Estimates for ideal, clean interfaces

hexagonal LiPd(10-10)/rhombohedral RbHoSe$_{2}$(10-14) interface
functional: estimated r2SCAN+rVV10
remark: this method failed a lab check: work of separation
W$_{sep}$: 1.2 J m⁻²

La(111) on Al-ended Nb2AlC(0001) (211 MAX structure)
functional: estimated r2SCAN+rVV10
remark: this method has passed no lab check, and failed one on pairs that react
W$_{sep}$: 2.47 J m⁻²

cubic Ti$_{3}$AlN(100)/orthorhombic NiSi(001) interface
functional: estimated r2SCAN+rVV10
W$_{sep}$: 3.39 J m⁻²

trigonal SiO$_{2}$(10-11)/tetragonal Ca$_{4}$Sb$_{2}$O(001) interface
functional: estimated r2SCAN+rVV10
W$_{sep}$: 1.65 J m⁻²

I41/amd MoB(001) on Pm-3m FeNi3(100)
functional: estimated r2SCAN+rVV10
W$_{sep}$: 5.29 J m⁻²

hexagonal NbN(10-11)/monoclinic ZrMo$_{2}$O$_{8}$(001) interface
functional: estimated r2SCAN+rVV10
remark: this method failed a lab check: work of separation
W$_{sep}$: 3.17 J m⁻²

TiN(001)/aluminium diboride-type YB$_{2}$(10−11)
functional: estimated r2SCAN+rVV10
remark: this method has passed no lab check, and failed one on pairs that react
W$_{sep}$: 2.04 J m⁻²

Cu(001)/monoclinic tungsten trioxide-type WO$_{3}$(−101)
functional: estimated r2SCAN+rVV10
remark: this method failed a lab check: a work of adhesion's change between two substrates
W$_{sep}$: 0.92 J m⁻²

cubic LaRu$_{2}$(110)/hexagonal MoP(10-11) interface
functional: estimated r2SCAN+rVV10
W$_{sep}$: 3.79 J m⁻²

tetragonal BaNb$_{4}$O$_{6}$(100)/hexagonal ThIr$_{5}$(10-10) interface
functional: estimated r2SCAN+rVV10
W$_{sep}$: 3.74 J m⁻²

Ni(111)/ruthenium diboride-type OsB$_{2}$(210)
functional: estimated r2SCAN+rVV10
remark: this method has passed no lab check, and failed one on pairs that react
W$_{sep}$: 3.77 J m⁻²

cubic SrF$_{2}$(110)/orthorhombic K$_{2}$S$_{3}$(100) interface
functional: estimated r2SCAN+rVV10
W$_{sep}$: 0.33 J m⁻²

NiAl(110)/MnP-type PtSi(111)
functional: estimated r2SCAN+rVV10
remark: this method has passed no lab check, and failed one on pairs that react
W$_{sep}$: 2.84 J m⁻²

cubic FeNi$_{3}$(110)/hexagonal Hf(10-11) interface
functional: estimated r2SCAN+rVV10
W$_{sep}$: 4.52 J m⁻²

cubic C(100)/cubic MgIn$_{2}$S$_{4}$(100) interface
functional: estimated r2SCAN+rVV10
W$_{sep}$: 3.04 J m⁻²

hexagonal Hf(0001)/cubic HoTe(100) interface
functional: estimated r2SCAN+rVV10
W$_{sep}$: 1.99 J m⁻²